Machine-learning estimates for materials that may not exist (not simulated directly):

ML-r²SCAN+rVV10 gives amorphous SiBaO$_{x}$ (Si:Ba = 51:49) (remark: a learned potential made the glass) a mass density of 4.24 g/cm3.
ML-r²SCAN+rVV10 gives amorphous Ge–As–Sb–S (9 at.% Ge, 20 at.% As, 29 at.% Sb and 42 at.% S) (remark: a learned potential made the glass) a mass density of 4.22 g/cm3.
ML-r²SCAN+rVV10 gives amorphous Si70P18B12 oxide (remark: a learned potential made the glass) a mass density of 2.23 g/cm3.
ML-r²SCAN+rVV10 predicts that amorphous As5Ag6Se89 (remark: a learned potential made the glass) has a mass density of 4.62 g/cm3.
ML-r²SCAN+rVV10 gives amorphous Hf-Y-O-N (cation ratio Hf:Y = 91:9, N/(N+O) = 0.33) (remark: a learned potential made the glass) a mass density of 9.52 g/cm3.
ML-r²SCAN+rVV10 predicts that amorphous Zr-O-N (N/(N+O) = 0.16) (remark: a learned potential made the glass) has a mass density of 5.55 g/cm3.
ML-r²SCAN+rVV10 predicts that amorphous N66Ta34 oxynitride with 22% N (remark: a learned potential made the glass) has a mass density of 5.31 g/cm3.
ML-r²SCAN+rVV10 predicts that amorphous Zr-Hf-Sc-O-N (cation ratio Zr:Hf:Sc = 74:16:10, N/(N+O) = 0.1) (remark: a learned potential made the glass) has a mass density of 6.07 g/cm3.
ML-r²SCAN+rVV10 predicts that amorphous Si27Sb73 (remark: a learned potential made the glass) has a mass density of 5.32 g/cm3.
ML-r²SCAN+rVV10 predicts that amorphous La-Ba-Si-O-N (cation ratio La:Ba:Si = 85:8:7, N/(N+O) = 0.29) (remark: a learned potential made the glass) has a mass density of 5.96 g/cm3.
ML-DFT-r2SCAN predicts that amorphous W–Hf–Ta (86 at.% W, 8 at.% Hf and 6 at.% Ta) (remark: a learned potential made the glass) has a mass density of 16.65 g/cm3.
ML-r²SCAN+rVV10 predicts that amorphous Zr-doped HfO$_{2}$ (11 cation % Zr) (remark: a learned potential made the glass) has a mass density of 9.10 g/cm3.
ML-r²SCAN+rVV10 gives amorphous In83Mo10Ga7 oxide (remark: a learned potential made the glass) a mass density of 6.71 g/cm3.
ML-DFT-r2SCAN predicts that amorphous Fe–Ni–B (76 at.% Fe, 10 at.% Ni and 14 at.% B) (remark: a learned potential made the glass) has a mass density of 7.56 g/cm3.
ML-r²SCAN+rVV10 predicts that amorphous Si-W-O-N (cation ratio Si:W = 63:37, N/(N+O) = 0.4) (remark: a learned potential made the glass) has a mass density of 4.95 g/cm3.
ML-r²SCAN+rVV10 gives amorphous Hf-Al-O-N (cation ratio Hf:Al = 66:34, N/(N+O) = 0.22) (remark: a learned potential made the glass) a mass density of 8.00 g/cm3.
ML-r²SCAN+rVV10 gives amorphous Al-Si-O-N (cation ratio Al:Si = 84:16, N/(N+O) = 0.43) (remark: a learned potential made the glass) a mass density of 3.08 g/cm3.
ML-r²SCAN+rVV10 gives amorphous Hf15As5Te80 (remark: a learned potential made the glass) a mass density of 6.14 g/cm3.
ML-r²SCAN+rVV10 gives amorphous Ge–Sb–S (8 at.% Ge, 27 at.% Sb and 65 at.% S) (remark: a learned potential made the glass) a mass density of 3.59 g/cm3.
ML-r²SCAN+rVV10 gives amorphous InAlSiSnO$_{x}$ (In:Al:Si:Sn = 42:29:20:9) (remark: a learned potential made the glass) a mass density of 4.96 g/cm3.
ML-r²SCAN+rVV10 gives a-BSiZrAlOx (B:Si:Zr:Al = 31:26:22:21) (remark: a learned potential made the glass) a mass density of 3.05 g/cm3.
ML-r²SCAN+rVV10 predicts that amorphous Ge–Si–Se (12 at.% Ge, 28 at.% Si and 60 at.% Se) (remark: a learned potential made the glass) has a mass density of 3.58 g/cm3.
ML-r²SCAN+rVV10 gives amorphous Mg54Si46 oxynitride with 19% N (remark: a learned potential made the glass) a mass density of 2.86 g/cm3.
ML-r²SCAN+rVV10 gives amorphous Zr91Co9 oxynitride with 72% N (remark: a learned potential made the glass) a mass density of 5.64 g/cm3.
ML-r²SCAN+rVV10 predicts that amorphous HfSiZrLaO$_{x}$ (Hf:Si:Zr:La = 60:21:9:10) (remark: a learned potential made the glass) has a mass density of 7.27 g/cm3.
ML-r²SCAN+rVV10 predicts that amorphous P–Te–Se (11 at.% P, 60 at.% Te and 29 at.% Se) (remark: a learned potential made the glass) has a mass density of 5.11 g/cm3.
ML-r²SCAN+rVV10 predicts that amorphous Si41La33P16Pb10 oxide (remark: a learned potential made the glass) has a mass density of 4.55 g/cm3.
ML-r²SCAN+rVV10 gives amorphous ZrTeTiNbO$_{x}$ (Zr:Te:Ti:Nb = 74:15:7:4) (remark: a learned potential made the glass) a mass density of 5.35 g/cm3.
ML-r²SCAN+rVV10 gives amorphous In72W28 oxide (remark: a learned potential made the glass) a mass density of 6.90 g/cm3.
ML-r²SCAN+rVV10 gives amorphous AlMgSiO$_{x}$ (Al:Mg:Si = 35:33:32) (remark: a learned potential made the glass) a mass density of 2.83 g/cm3.
ML-r²SCAN+rVV10 gives amorphous Zr15W5Se80 (remark: a learned potential made the glass) a mass density of 4.73 g/cm3.
ML-r²SCAN+rVV10 predicts that amorphous NbTiLaZrO$_{x}$ (Nb:Ti:La:Zr = 38:30:18:14) (remark: a learned potential made the glass) has a mass density of 4.92 g/cm3.